Formula, Space group, Case, Theory, Remark, Result
LuCuSn8Au7, Amm2, -, ML-r2SCAN meta-GGA, -, plasma frequency 4.86 eV
AgBO₂, R3̄m, "silver vacancy migration, ion charge: 1, path: the easiest", ML-HSE06 on a learned potential's paths, -, migration barrier 0.31 eV
Mg₅P₂Te₂, P2₁/m, -, ML-r2SCAN+rVV10, -, formation energy -0.85 eV per atom
IrInPr, P6̄2m, -, ML-r2SCAN meta-GGA, -, shear modulus 35.0 GPa
CaGa2(SeO3)4, P-1, -, ML-r2SCAN meta-GGA, -, hole mass 6.8 m_e
SnRu₂Lu₂, C2/c, -, ML-r2SCAN meta-GGA, -, bulk modulus 117 GPa
BaSiS₃, P6₃mc, barium-on-silicon antisite defect (Ba(Si)), ML-r2SCAN+rVV10 with HSE06 band edges, further charges may be stable, transition level above valence band (0/-1) 1.12 eV
Sr3PbO4, Pmn21, -, ML-r2SCAN meta-GGA, -, estimated band gap 2.81 eV
SnCdAs, P6₃mc, -, ML-r2SCAN+rVV10, -, formation energy -0.04 eV per atom
calcium sulfate (010) grown on tin disulfide (0001), -, -, ML-r2SCAN+rVV10 with HSE06 band edges, -, valence offset (film less substrate) -1.15 eV
ScCu₂Th₂ (201) surface, P4/mbm, -, ML-RPBE, -, adsorption energy of CO by RPBE -2.27 eV
crystalline Au3Zr on amorphous Al2O3, -, -, ML-r2SCAN meta-GGA, a learned potential made the glass, unrelaxed work of separation 1.97 J/m²
"junction between In₀.₃₁₂₅Ga₀.₆₈₇₅As₀.₃₁₂₅Sb₀.₆₈₇₅ and Ga₀.₆₈₇₅Al₀.₃₁₂₅Sb, pseudomorphic on GaSb(110)", -, -, ML-HSE06 + SOC, this method failed a lab check, electron barrier from the first layer into the second 0.70 eV
LaGdRe8Si4, Imm2, -, ML-r2SCANh, -, formation energy -0.46 eV per atom
WNaON₂, Pna2₁, -, ML-r2SCANh, -, electronic permittivity 6.07
Rh2O3(II)-type Ga₂O₃, -, nitrogen-for-oxygen substitution (N(O)), ML-r2SCAN with HSE06 band edges, further charges may be stable, transition level above valence band (0/-1) 2.25 eV
NaAc2H2PtRhO6, P4122, -, ML-r2SCAN meta-GGA, -, bulk modulus 129 GPa
"hafnium oxide with a Sc₃Nb overlayer, interfacial oxygen 7 nm⁻²", -, -, ML-r2SCAN meta-GGA, a learned potential made the glass, unrelaxed work of separation 3.47 J/m²
RhGa on AlGaN2(000-1), -, -, ML-r2SCAN meta-GGA, -, interface energy 2.24 J/m²
Ni3CuH, Pm-3m, -, ML-r2SCAN meta-GGA, -, estimated band gap 0.00 eV
Na₃ScB₂O₆, Pnnm, -, ML-r2SCAN meta-GGA, -, static dielectric constant 9.1
C₈H₁₆Au₂Se₈Pt, P1̄, -, ML-r2SCAN+rVV10, -, formation energy -0.09 eV per atom
Nb4VMn5, P4/mmm, (111) surface, ML-r2SCAN meta-GGA, -, surface energy 2.44 J/m²
Ga₃Os₂, Pbcn, aluminum-for-gallium substitution (Al(Ga)), ML-DD-RSH-CAM, further charges may be stable, transition level above valence band (0/-1) 0.76 eV